CdGaSbS (space group R3m), Si_Ga center
functional: ML-HSE06 hybrid DFT
remark: further charges may be stable
donor level (+1/0) below Ec: 0.02 eV

RuCaTe₄N (space group P-1)
functional: ML-r2SCAN+rVV10
net magnetization: 0.000 μ_B/atom

TmSb (space group Im-3), (110) surface
functional: ML-r2SCAN meta-GGA
mean in-plane tensile surface stress: 0.86 N/m

amorphous La64Sn32In4 oxide
functional: ML-r2SCAN with HSE06's shift
remark: a learned potential made the glass; this method failed a lab check
refractive index at a wavelength of 633 nm: 2.057